{"formula": "cubic cesium auride", "sg": "Fm-3m, cubic", "xc": "ML-HSE", "predicted E_gap [eV]": 2.7}
{"formula": "tetragonal Dy2ReBC", "sg": "I41/amd, tetragonal", "xc": "ML-r²SCAN", "formation energy per atom [eV atom⁻¹]": -0.4}
{"formula": "bilayer TaPtO3", "xc": "ML-r²SCAN+rVV10", "remark": "this method failed a lab check", "interfacial work of separation [J/m^2]": 0.46}
{"formula": "CsPbBiF6", "sg": "Imma", "xc": "ML-r²SCAN", "predicted E_gap [eV]": 4.0}
{"formula": "orthorhombic Zn5InNiAu5", "sg": "Cmmm, orthorhombic", "xc": "ML-r²SCAN", "bare plasma frequency ωpl [eV]": 7.1}
{"formula": "amorphous Ge32.8Y3.2O51.2N12.8", "xc": "ML-r²SCAN+rVV10", "remark": "a learned potential made the glass", "elastic modulus (E) [GPa]": 75}
{"formula": "tetragonal Gd2YMg6Sc", "sg": "I4/mmm, tetragonal", "xc": "ML-r²SCAN", "formation energy per atom [eV atom⁻¹]": -0.1}
{"formula": "monoclinic Ca2YAlFe2O8", "sg": "P21, monoclinic", "case": "T = 300 K", "xc": "ML-r²SCAN+U", "isotopically pure lattice thermal conductivity [W/(m·K)]": 3.0}